ML-HSE06 gives AlH5 (P2/m) a high-frequency dielectric constant of 3.41. ML-r²SCAN predicts that In₂Cu₂Se₃S (C2) has a high-frequency dielectric constant of 10.7.